compound  symmetry  functional  longitudinal sound speed [km/s]
ScIn4Te3  I4/mmm  ML-r2SCAN+rVV10  3.34